Estimates, from a fitted model

# ML-estimated refractive index n
Na5Pr2HfAs5 3.44
Ni2PbO4 2.49
BaSnGeS4 2.47
rubidium strontium fluoride 1.39
Cs2RbPtBrF12 1.50
KGa2I7 2.05
Sn0.04Pb0.96Te 5.41
Cs2Co2Se3O12 1.68